Output of a DFT surrogate for possibly hypothetical materials (not calculations).

amorphous Zn37Ga36S27 oxide by ML-r2SCAN+rVV10 (remark: a learned potential made the glass) → density 4.35 g/cm³
a-Al-Mg-O (cation ratio Al:Mg = 72:28) by ML-r2SCAN+rVV10 (remark: a learned potential made the glass) → density 3.05 g/cm³
amorphous P/Ge-doped TiO2 (8 cation % P and 6 cation % Ge) by ML-r2SCAN+rVV10 (remark: a learned potential made the glass) → density 3.75 g/cm³
a-Hf24Al12.9O54.2N8.8 by ML-r2SCAN+rVV10 (remark: a learned potential made the glass) → density 7.89 g/cm³
amorphous silver-tellurium-selenium (12 at.% Ag, 28 at.% Te and 60 at.% Se) by ML-r2SCAN+rVV10 (remark: a learned potential made the glass) → density 5.48 g/cm³
amorphous germanium-silicon-sulfur (52 at.% Ge, 18 at.% Si and 30 at.% S) by ML-r2SCAN+rVV10 (remark: a learned potential made the glass) → density 3.75 g/cm³
a-Hf24.1Ti9.9La4.2O36.4N25.3 by ML-r2SCAN+rVV10 (remark: a learned potential made the glass) → density 8.13 g/cm³
a-Zr-La-Ti-O (cation ratio Zr:La:Ti = 54:25:21) by ML-r2SCAN+rVV10 (remark: a learned potential made the glass) → density 5.43 g/cm³
amorphous Al49Nb27Hf24 oxide by ML-r2SCAN+rVV10 (remark: a learned potential made the glass) → density 5.36 g/cm³
amorphous Fe59Co23Hf9Ti9 by ML-DFT-r2SCAN (remark: a learned potential made the glass) → density 8.61 g/cm³
amorphous germanium-tellurium-selenium-sulfur (22 at.% Ge, 30 at.% Te, 27 at.% Se and 21 at.% S) by ML-r2SCAN+rVV10 (remark: a learned potential made the glass) → density 4.31 g/cm³
a-Ge25.1Si12.9O34.1N27.9 by ML-r2SCAN+rVV10 (remark: a learned potential made the glass) → density 3.91 g/cm³